Formula, Symmetry, Functional, Result
SrAu4Zn, "P-6m2, #187", ML-r2SCAN meta-GGA, ω_p 5.98 eV
BaZn2SnGe, I4mm, ML-r2SCAN meta-GGA, ω_p 3.48 eV
Re3Pd, "Pm-3m, #221", ML-r2SCAN meta-GGA, ω_p 6.80 eV
Ca6As2BiS, "P4/nmm, #129", ML-r2SCAN meta-GGA, ω_p 1.31 eV
La6Sn2GePt6, "R-3m, #166", ML-r2SCAN meta-GGA, ω_p 2.39 eV
TaMoIr14, P4/mmm, ML-r2SCAN meta-GGA, ω_p 6.00 eV
Y3Cr2Hf6, "I4/mmm, #139", "ML-r²SCAN, from the Fermi surface", average plasma frequency ω_p 2.32 eV
Cr2Pt8P, P4/mmm, ML-r2SCAN meta-GGA, ω_p 4.02 eV
SrAg3Au2, "P6/mmm, #191", ML-r2SCAN meta-GGA, ω_p 6.13 eV
Er2Pd6Be, "Fm-3m, #225", ML-r2SCAN meta-GGA, ω_p 3.29 eV
LaGaCuTePt, "Cmm2, #35", ML-r2SCAN meta-GGA, ω_p 3.61 eV
SrMgPdAs2, "I-4m2, #119", ML-r2SCAN meta-GGA, ω_p 3.35 eV
SrV6P2PdPt2, P4/mmm, "ML-r²SCAN, from the Fermi surface", average plasma frequency ω_p 2.67 eV
Be7Y3, C2/m, ML-r2SCAN meta-GGA, ω_p 3.10 eV
Sr2Pd5Sn3, P42/n, ML-r2SCAN meta-GGA, ω_p 3.12 eV
YRh4Ga6, "P-6m2, #187", ML-r2SCAN meta-GGA, ω_p 4.32 eV